- Sn2GeBiPd4 (space group Fmm2): ML-r2SCAN longitudinal acoustic velocity 3.82 km/s
- NaAl8Si4 (space group I4/mmm): ML-r2SCAN longitudinal acoustic velocity 6.59 km/s
- orthorhombic Ni2Fe5Ga2Al5Sr (space group #71): ML-r2SCAN longitudinal acoustic velocity 5.73 km/s
- monoclinic PdHg2Cs2Cl8 (space group #12): ML-r²SCAN+rVV10 longitudinal acoustic velocity 2.46 km/s
- orthorhombic CoScSi (space group #62): ML-r2SCAN longitudinal acoustic velocity 7.01 km/s
- tetragonal Li5NaP2 (space group #123): ML-r2SCAN longitudinal acoustic velocity 7.00 km/s
- MgZnTe2 (space group R-3m): ML-r²SCAN+rVV10 longitudinal acoustic velocity 3.83 km/s
- Ca3TiNb3N8 (space group R-3m): ML-r2SCAN longitudinal acoustic velocity 8.58 km/s
- rhombohedral ScLiSe2 (space group #166): ML-r2SCAN longitudinal acoustic velocity 4.68 km/s
- orthorhombic C3Cs5NO2PbZn (space group #19): ML-r²SCAN+rVV10 longitudinal acoustic velocity 2.59 km/s
- monoclinic Zn4O9As2 (space group #14): ML-r²SCAN+rVV10 longitudinal acoustic velocity 5.59 km/s
- Pb2Bi2S5 (space group P-3m1): ML-r²SCAN+rVV10 longitudinal acoustic velocity 3.25 km/s
- RbAsP (space group P3): ML-r2SCAN longitudinal acoustic velocity 3.09 km/s
- triclinic C7H8NiICl2O2 (space group #2): ML-r²SCAN+rVV10 longitudinal acoustic velocity 3.11 km/s
- orthorhombic AuCa4 (space group #43): ML-r2SCAN longitudinal acoustic velocity 3.35 km/s
- tetragonal MnPd2Ge (space group #99): ML-r2SCAN longitudinal acoustic velocity 4.34 km/s